Values estimated by a neural network for real and hypothetical materials:

Ru2LaCu9 [P4/mbm] | ML-DFT-r2SCAN | mass density: 9.2 g/cm³